Approximate values from a learned model for materials that may not exist

At the ML-DFT (r2SCAN) level, the (112) Zr3Tl2Si4Te12Pb6 surface [P-4] shows a r2SCAN-calculated fluorine adsorption energy ΔE_F of -1.52 eV. At the ML-RPBE level, the (211) Cu3BiS4 surface [Pm-3n] shows a RPBE ΔE_ads(*O) of 1.60 eV. At the ML-DFT (r2SCAN) level, the (001) Sr4Ge3PtSe8O4 surface [P4/mmm] shows a DFT-r2SCAN H2O adsorption energy of -0.79 eV. According to ML-RPBE, the (100) surface of PdZrSe [P213] has a RPBE ΔE_ads(*H) of -0.06 eV. According to ML-RPBE, the (010) InZn3Ag6 surface [P2_1/m] has an energy of adsorption of CH3 (GGA-RPBE) of 1.28 eV. At the ML-RPBE level, the (110) surface of LaPd4Si2 [P42/mnm] shows a RPBE ΔE_ads(*N) of -0.38 eV. At the ML-DFT (r2SCAN) level, the (31-1) surface of InGa3O6 [C2/c] shows a r2SCAN-calculated oxygen adsorption energy ΔE_O of 3.30 eV. According to ML-RPBE, the (110) Zn3Ir2Ba surface [Cmcm] has a RPBE ΔE_ads(*O) of -0.22 eV. At the ML model of the study of adsorption in HSE06 (starting from r²SCAN's structures) level, the (21-30) GaFrGe surface [P-6m2] shows an energy of nitrogen adsorption with the Heyd–Scuseria–Ernzerhof (HSE06) functional of 0.62 eV. According to ML-RPBE, the (107) surface of Ra5Hg3Sb [I4/mmm] has a RPBE ΔE_ads(*O) of -1.42 eV. At the ML model of the study of adsorption in HSE06+D4 (starting from r²SCAN's structures) level, the (110) surface of CuCo [Pm-3m] shows a ΔE_ads of O (HSE06-D4) of 0.03 eV. At the ML model of the study of adsorption in HSE06 (starting from r²SCAN's structures) level, the (101) surface of Pd2Ni3Hg2 [Cmcm] shows an energy of sulfur adsorption with the Heyd–Scuseria–Ernzerhof (HSE06) functional of -1.47 eV.